{"formula": "ZnAmPO(10-14) slab", "sg": "R-3m, no. 166", "xc": "ML-DFT-r2SCAN", "work function [eV]": 4.0}
{"formula": "Ti3MgC2N2(10-12) slab", "sg": "P-3m1, no. 164", "xc": "ML-DFT-r2SCAN", "adsorption energy of F by r2SCAN [eV]": -1.1}